At the ML-r2SCAN level, tetragonal BCrRhO6 (space group P42nm) shows an elastic constant (C11) of 314 GPa.
According to ML-r2SCAN, Zn2Ag4Ir3Pt3 (space group P6/mmm) has an elastic constant (C11) of 326 GPa.
At the ML-r2SCAN level, cubic Nb6TiHfSb8 (space group Pm-3m) shows an elastic constant (C11) of 222 GPa.
According to ML-r2SCAN, cubic AlMoYC (space group F-43m) has an elastic constant (C11) of 220 GPa.